ML-r2SCAN+rVV10 with HSE06 band edges predicts that the TiTe2/monolayer ZrSe3 contact (remark: this method failed a lab check) has a ΦBn of 0.46 eV. ML-r2SCAN+rVV10 with HSE06 band edges gives the CoSi2(111)/monolayer ZrS3 contact (remark: this method failed a lab check) a ΦBn of 0.39 eV. ML-r2SCAN+rVV10 with HSE06 band edges gives the In(001)/monolayer Bi2Te3 contact (remark: this method failed a lab check) a ΦBn of -0.75 eV. ML-r2SCAN+rVV10 with HSE06 band edges predicts that the TiTe2/monolayer SnS contact (remark: this method failed a lab check) has a ΦBn of 1.72 eV. ML-r2SCAN+rVV10 with HSE06 band edges gives monolayer BiOCl on 1T-TaS2 (remark: this method failed a lab check) a ΦBn of 0.62 eV. ML-r2SCAN+rVV10 with HSE06 band edges gives the RhTe2/monolayer SnS contact (remark: this method failed a lab check) a ΦBn of 1.53 eV. ML-r2SCAN+rVV10 with HSE06 band edges gives monolayer HfS2 on Au(110) (remark: this method failed a lab check) a ΦBn of 0.29 eV. ML-r2SCAN+rVV10 with HSE06 band edges gives the Ir(111)/monolayer MoSSe (S side down) contact (remark: this method failed a lab check) a ΦBn of 0.71 eV. ML-r2SCAN+rVV10 with HSE06 band edges predicts that the Sb(0001)/monolayer Sb2Te3 contact (remark: this method failed a lab check) has a ΦBn of -0.22 eV. ML-r2SCAN+rVV10 with HSE06 band edges predicts that the TiN(100)/monolayer WSSe (S side down) contact (remark: this method failed a lab check) has a ΦBn of 0.13 eV. ML-r2SCAN+rVV10 with HSE06 band edges gives the CuZn(110)/monolayer PtSe2 contact (remark: this method failed a lab check) a ΦBn of 0.89 eV. ML-r2SCAN+rVV10 with HSE06 band edges predicts that the 1T-TaS2/monolayer WSi2N4 contact (remark: this method failed a lab check) has a ΦBn of 2.18 eV. ML-r2SCAN+rVV10 with HSE06 band edges predicts that the Re(0001)/monolayer GaSe contact (remark: this method failed a lab check) has a ΦBn of 0.74 eV. ML-r2SCAN+rVV10 with HSE06 band edges gives the Mo(110)/monolayer MoSi2N4 contact (remark: this method failed a lab check) a ΦBn of -0.05 eV. ML-r2SCAN+rVV10 with HSE06 band edges predicts that the Cu(110)/monolayer Bi2Se3 contact (remark: this method failed a lab check) has a ΦBn of -0.81 eV. ML-r2SCAN+rVV10 with HSE06 band edges gives the Ni(100)/monolayer PdSe2 contact (remark: this method failed a lab check) a ΦBn of 1.03 eV.